ML-r2SCAN+rVV10 predicts that zinc-blende AlSb(100) deposited on orthorhombic AlGaN2(010) [wurtzite (10-10)] (remark: this method failed a lab check) has a work of separation of 1.8 J/m².
ML-HSE06+D3 predicts that tetragonal AgAl3As2Te2 in P-4m2 has an estimated band gap of 1.5 eV.
ML-r2SCAN meta-GGA gives SiMo in contact with a-SiO2 (remark: a learned potential made the glass; this method failed a lab check) an effective work function of 4.3 eV.
ML-r2SCAN meta-GGA gives orthorhombic Sr2Gd2Ga7Fe12Sn13 in Cmcm a plasma frequency of 2.1 eV.
ML-HSE06 hybrid DFT gives cubic CsK2As in Fm-3m an electronic permittivity of 6.0.
ML-r2SCAN+rVV10 gives the interface between TiN(001) and N-terminated Ti3AlN(001) (antiperovskite structure) (remark: this method failed a lab check) a work of separation of 1.8 J/m².
ML-r2SCAN+rVV10 predicts that melt-quenched amorphous B–La–Si–O (28.5 at.% B, 5.9 at.% La, 4.7 at.% Si and 60.9 at.% O) (remark: a learned potential made the glass) has a Young's modulus of 50 GPa.
an ML model of a dielectric-dependent hybrid + SOC gives the BaTiO3/PbSnO3 heterojunction on a (001) La0.5Bi0.5Al0.25In0.75O3 substrate (remark: this method failed a lab check) an electron barrier from the first layer into the second of 0.2 eV.
ML-r2SCAN with HSE06 band edges predicts that a V2C/GaAs(110) Schottky contact (remark: this method failed a lab check) has an electron barrier of 0.5 eV.
ML-r2SCAN+U predicts that orthorhombic TlTiVO5 in P2_12_12_1 has a formation energy of -2.5 eV per atom.
ML-r2SCAN meta-GGA gives rhombohedral TiPt2Al4 in R-3m a phonon-limited resistivity at 300 K of 20 μΩ cm.
ML-HSE06 hybrid DFT gives orthorhombic YAg6In in Pmm2 an estimated band gap of 0.0 eV.
ML-r2SCAN meta-GGA predicts that melt-quenched amorphous Si–Mg–Al–O (26.3 at.% Si, 6.5 at.% Mg, 3.2 at.% Al and 64 at.% O) (remark: a learned potential made the glass) has a static dielectric constant of 5.0.
ML-r2SCAN with HSE06's shift gives melt-quenched amorphous Si–Sr–B–O (22.9 at.% Si, 13.3 at.% Sr, 1.9 at.% B and 61.9 at.% O) (remark: a learned potential made the glass; this method failed a lab check) an estimated Tauc gap of 6.2 eV.
ML-HSE06 hybrid DFT predicts that a Cl substitutional (Cl_S) in trigonal S in P3_121 (remark: further charges may be stable) has a transition level above valence band (+1/0) of 0.7 eV.
ML-r2SCAN+rVV10 gives CsCl-type LiTl(110) deposited on A15 Nb3Au(100) (remark: this method failed a lab check) a work of separation of 2.2 J/m².